ML-r²SCAN gives CuP (Pnma) a predicted band gap of 0.00 eV.
ML-HSE06 predicts that a (001)-oriented As1 La1 surface (P1, no. 1) (from the bulk band edges) has an ionization energy of 3.68 eV.